Surrogate-model predictions

compound  theory  remark  interfacial work of separation [J/m2]
P63/mmc MoTe2(0001) on Fd-3m ZnAl2S4(111)  ML-predicted r²SCAN+rVV10  -  0.62
β-W (100) deposited on rhombohedral SbI3 (10-11)  ML-predicted r²SCAN+rVV10  this method failed a lab check: work of separation  2.32
hexagonal Pt2Ge (10-10) deposited on tetragonal Ba3SiO5 (110)  ML-predicted r²SCAN+rVV10  this method failed a lab check: work of separation  1.36
cubic MgAl2O4 (100) deposited on cubic MgS (100)  ML-predicted r²SCAN+rVV10  -  1.3
P-6m2 NbN(10-11) on Fm-3m Al(110)  ML-predicted r²SCAN+rVV10  -  3.05
tetragonal ZrS (001) deposited on rhombohedral CrGeTe3 (0001)  ML-predicted r²SCAN+rVV10  this method failed a lab check: work of separation  0.43
orthorhombic W2C (010) deposited on rhombohedral FeBO3 (0001)  ML-predicted r²SCAN+rVV10  this method failed a lab check: work of separation  2.25
hexagonal VP (10-10) deposited on orthorhombic Li2PdO2 (001)  ML-predicted r²SCAN+rVV10  this method failed a lab check: work of separation  0.36
cubic MgAl2O4 (111) deposited on trigonal MgAl2C2 (0001)  ML-predicted r²SCAN+rVV10  -  2.02
P4/mbm Mo3B2(100) on P63/mmc NiAs(10-10)  ML-predicted r²SCAN+rVV10  -  3.32
orthorhombic Pd3S (001) deposited on tetragonal Ir3Si (101)  ML-predicted r²SCAN+rVV10  -  2.75
Fm-3m DyH2(110) on P2/c LuTaO4(010)  ML-predicted r²SCAN+rVV10  this method failed a lab check: work of separation  1.11
hexagonal CaIn2P2 (10-10) deposited on cubic NaBr (100)  ML-predicted r²SCAN+rVV10  -  0.35
I-42d AgAlS2(101) on I4/mmm Ba4Sb2O(001)  ML-predicted r²SCAN+rVV10  -  1.07
cubic SrPd2 (111) deposited on fcc Al (111)  ML-predicted r²SCAN+rVV10  -  2.54
kagome CoSn (10-10) deposited on hexagonal BN (0001)  ML-predicted r²SCAN+rVV10  this method failed a lab check: work of separation  0.46